Machine-learning estimates, not calculations

crystal, case, theory, binding energy of the complex for Ba_Hf′′ + C_i• ⇌ (Ba_Hf-C_i)′ (positive means attraction) [eV]
monoclinic HfO2, C interstitial defect adjacent to Ba at the Hf position, ML-estimated HSE06, 1.31